crystal & space group & system & functional & remark & result \\
\hline
rhombohedral LaSb5O12(10-14) on orthorhombic GdAlO3(110) & - & - & ML-r²SCAN+rVV10 & this method failed a lab check & work of separation W_sep 1.78 J/m² \\
PtOsSe4 bilayer & - & - & ML-r²SCAN+rVV10 & this method failed a lab check & ideal work of separation 0.410 J/m² \\
RhBO3 & P63/m & (0001) surface & ML-DFT (r2SCAN) & - & r²SCAN ΔE_ads(C) 2.95 eV \\
HgBeO2 & Pna21 & (320) surface & ML-DFT (r2SCAN) & - & E_surf 0.73 J/m² \\
CaVSi2O7 & R32 & (10-11) surface & ML-r²SCAN+U+rVV10 & - & E_surf 1.31 J/m² \\
AlGe15O32 (011) surface & Fmmm, No. 69 & - & ML-DFT (PBEsol) & - & E_surf 1.27 J/m² \\
Ga5ZnSe8 & F-43m, No. 216 & - & ML-r²SCAN+rVV10 & - & bulk modulus B0 70 GPa \\
CaSnO3/LaScO3 on SrTiO3(001) & - & - & an ML model of a dielectric-dependent hybrid+SOC & this method failed a lab check & VBO (CaSnO3 relative to LaScO3) -0.92 eV \\
ZrFeF7 & P42/n, No. 86 & - & ML-hybrid DFT (HSE06) & - & estimated band gap 5.21 eV \\
trigonal Ge2As2Te5(0001) covered by TiAl3-type NbGa3(001) & - & - & ML-r²SCAN+rVV10 with HSE06 band edges & this method failed a lab check & n-type Schottky barrier height 0.00 eV \\
Nb3Tl & P42/n & (101) surface & ML-DFT (r2SCAN) & - & workfunction 4.07 eV \\
C2/m Ti8Se3(001) on F-43m Li2AgSb(100) & - & - & ML-r²SCAN+rVV10 with HSE06 band edges & this method failed a lab check & n-type Schottky barrier height 0.86 eV \\
P63/mmc Re(10-10) on Pnma Sr3GeO(010) & - & - & ML-r²SCAN+rVV10 with HSE06 band edges & this method failed a lab check & n-type Schottky barrier height 0.90 eV \\
trigonal SrMg2Sb2(0001)/4H SiC(11-20) interface & - & - & ML-r²SCAN+rVV10 with HSE06 band edges & - & VBO (SrMg2Sb2 relative to SiC) 0.84 eV \\
Hf3O4 (110) surface & Fd-3m, No. 227 & - & ML-r²SCAN+rVV10 & - & workfunction 3.22 eV \\
CuPb2O2Cl2 & I4/mmm, No. 139 & - & ML-r²SCAN+rVV10 & - & bulk modulus B0 58 GPa \\
Ta2Nb3Sb5O20 & Pnc2 & - & ML-r²SCAN+U & - & hole effective mass mp* 2.81 m₀ \\
Cs2K2IrO4 & C2/m & at 300 K & ML-DFT (r2SCAN) & - & phonon thermal conductivity of the isotopically pure crystal 1.25 W/m-K \\
CaTiV2Co2O10 & Cc & - & ML-r²SCAN+U & - & hole effective mass mp* 9.8 m₀ \\
Al0.375Ga0.625P0.4375Sb0.5625/In0.125Al0.75Ga0.125As0.1875Sb0.8125 on InAs0.625Sb0.375(001) & - & - & ML-HSE06+SOC & this method failed a lab check & CBO (In0.125Al0.75Ga0.125As0.1875Sb0.8125 relative to Al0.375Ga0.625P0.4375Sb0.5625) 0.55 eV \\
SnHf5Sb2 & I4/mcm, No. 140 & - & ML-DFT (r2SCAN) & - & E_f -0.55 eV per atom \\
amorphous Sr0.37Zr0.31Hf0.17Si0.15O1.63 & - & - & ML-r²SCAN+rVV10 & a learned potential made the glass & Young's modulus 86 GPa \\
Hf2Sr3O7 (100) surface & Pnma, No. 62 & - & ML-DFT (r2SCAN) & - & E_surf 1.14 J/m² \\
amorphous SiO2/HfO2 stack with an oxide layer whose cations are 75% germanium and 25% actinium & - & - & ML-DFT (r2SCAN) & a learned potential made the glass; this method failed a lab check; the HfO2 is largely crystalline & gate threshold voltage shift -0.255 V \\